ML-r²SCAN predicts that Pt₆MnSb [#123] has a reflectivity (550 nm) of 60.7 %.
ML-r²SCAN predicts that Er₃Au₃Sb₈ [#1] has a stiffness coefficient c66 of 33.4 GPa.
ML-r2SCAN+rVV10 and r2SCAN gives Sr₃SbN [#194] a Fröhlich coupling constant α for electrons of 0.99.
ML-r²SCAN gives Ta₄W₃Ru₆ [#166] a reflectivity (650 nm) of 59.7 %.
ML-r²SCAN predicts that Th₂Ni₁₇ [#1] has an interband part of Im ε(ω) at a photon energy of 1 eV of 50.6.
ML-r²SCAN gives CrPd₁₄Bi [#123] an ωp,max of 3.77 eV.
ML-r²SCAN predicts that Li2TiIn3Hg8Ir5 [R-3m] has an interband part of Im ε(ω) at a photon energy of 1.25 eV of 27.9.
ML-r2SCAN with spin–orbit coupling predicts that CaLa2Al2O7 [P2/m] has an energy separation of the spin-split conduction bands of 0.0 meV.
ML-r²SCAN predicts that Zr8SbTe10As [Immm] has a stiffness coefficient c44 of 31.0 GPa.
ML-r2SCAN+U+rVV10 gives Ni3FeO8 [C2/m] a stiffness coefficient c11 of 208 GPa.
ML-r2SCAN+rVV10 gives KRbYbHf₅F₂₆ [#3] a D_calc of 5.29 g cm⁻³.
ML-r2SCAN+rVV10 gives Al3AsS3 [P1] a cell volume per atom of 22.1 Å^3/atom.
ML-r²SCAN predicts that Pd6Ni16Si7 [Fm-3m] has a magnetic moment per atom of 0.000 μB/atom.
ML-HSE gives Cl substituting for O in AgGaO₃ [#148] (remark: further charges may be stable) a transition level ε(+/0) measured down from the CBM of 0.11 eV.
ML-r2SCAN+rVV10 gives hexagonal BeO(101̄0) on a cubic Ge(100) substrate an interface dipole (ID) of -0.50 eV.
ML-r²SCAN gives SiPd₄In [#65] a ratio of bulk to shear moduli (K/G) of 4.56.